Crystal; Space group; Case; Functional; Remark; Result
PdSbS; #198; (100) facet; ML-r²SCAN; -; *OH adsorption energy ΔE from r2SCAN 0.3 eV
silicon magnesium tantalum oxynitride glass (Mg/(Si+Mg+Ta) = 0.26, Ta/(Si+Mg+Ta) = 0.16, N/(N+O) = 0.23); -; -; ML-HSE06; a learned potential made the glass; estimated electronic band gap taking tail states into account 4.0 eV
MoPd3; P3m1; Mo and Pd on each other's sites, charge: 0; ML-r²SCAN; -; swap energy ΔE_swap for two nearby atoms 0.8 eV
Fe(110)/orthorhombic perovskite-structured LaScO3(001); -; -; ML-r2SCAN+rVV10 with HSE06 band edges; -; ΦBn 1.9 eV
Ac4Fe3O6Cl6; #160; -; ML-HSE06; -; estimated energy gap 3.2 eV
KCsMn2Ge4O12; C2/m; -; ML-r2SCAN+U; -; electron effective mass m* 5 m_0
Ta; #223; (111) facet; ML-r²SCAN; -; WF 3.9 eV
Si0.05Te0.43Se0.52 glass; -; -; ML-r2SCAN+rVV10; a learned potential made the glass; Young's modulus (Y) 16 GPa
GaAs1−xSbx (x = 0.5625)/AlAs1−xSbx (x = 0.8125) heterojunction on ZnTe(001); -; -; ML-HSE06 + SOC; this method failed a lab check; valence band discontinuity ΔEv (positive if higher in the first layer) 0.4 eV
bilayer of CuS2Br; -; -; ML-r2SCAN+rVV10; this method failed a lab check; interfacial work of separation 0.27 J m⁻²
ML WS2/VN(100); -; -; ML-r2SCAN+rVV10; -; unrelaxed W_sep 0.6 J m⁻²
UO3; #130; -; ML-HSE06; -; high-frequency dielectric constant ε∞ 4.6
Co2Ge3Te3; #148; boron interstitial defect (B_{i}), optimal growth conditions for forming the defect; ML-r2SCAN with HSE06 band edges; further charges may be stable; energy of defect formation with the Fermi level at the gap centre 3.3 eV
hexagonal Hf(0001) contact to monoclinic ZrSe3(001), coincidence cell 2; -; -; ML-r2SCAN+rVV10 with HSE06 band edges; this method failed a lab check; ΦBn -0.1 eV
SiO2/HfO2 (amorphous, oxide dipole layer with Dy/Sr = 75/25); -; -; ML-r²SCAN; "a learned potential made the glass; this method failed a lab check; the HfO2 is largely crystalline"; Vth change -0.62 V
Zr3In on c-BN(001); -; -; ML-r2SCAN with HSE06 band edges; this method failed a lab check; ΦBn 3.1 eV